scandium hafnium nitride Sc3HfN (No. 12)
functional: ML-r2SCAN
plasma frequency along the direction where it is highest: 2.4 eV

Mg6Cu16Si7-type Zr6Ni16Ge7
functional: ML-r2SCAN
luminous transmittance of a 10 nm thick film: 23 %

hexagonal MoTe2(0001) covered by Sr2B2O5(100), lattice match 2
functional: ML-r2SCAN+rVV10 with HSE06 band edges
conduction band step from MoTe2 to Sr2B2O5: 3.8 eV

Cs4WS3O2 (P3m1)
functional: ML-r2SCAN
ρ: 4.1 g/cm³

Zr3In6Ni29Ir2Os (No. 139)
functional: ML-r2SCAN
highest spin moment in any atom-centred sphere: 0.7 Bohr magnetons

SrMn3SiN4 (I41/a), Sr on Mn's site, in the growth that favours it most
functional: ML-r2SCAN with HSE06 band edges
remark: further charges may be stable
energy of formation for net charge +1 with the electron chemical potential at the VBM: 1.6 eV

barium actinium plutonium oxide Ba2AcPuO6 (No. 12)
functional: ML-r2SCAN shifted to the HSE06 gap
double refraction at long wavelengths: 0.03

calcium lead oxide CaPb4O6 (No. 63)
functional: ML-r2SCAN
cohesive energy (E_coh): 4.2 eV/atom

MgIn8Ni5Ag5Sn (No. 123)
functional: ML-r2SCAN
elastic tensor component C33: 121 GPa

PtSb(10-10)/Pt2Si(101) interface
functional: ML-r2SCAN+rVV10
contact potential difference Φ(PtSb) − Φ(Pt2Si): -0.4 eV

CuMnOS (No. 81)
functional: ML-r2SCAN
elastic tensor component C13: 57 GPa

Cu(001)/bismite-structured Bi2O3(−101) stack
functional: ML-r2SCAN+rVV10
interfacial spacing d: 1.9 Å